# Predictions of a model fitted to DFT for possibly hypothetical materials (not simulated directly)

| crystal | space group | functional | result |
|---|---|---|---|
| KLiMgS4Si(102) slab | I-4 | ML-RPBE | RPBE ΔE_ads(*C) 4.59 eV |
| Ge3NiP4(101) slab | Pm | ML-r2SCAN | E_ads(O) from r2SCAN 0.09 eV |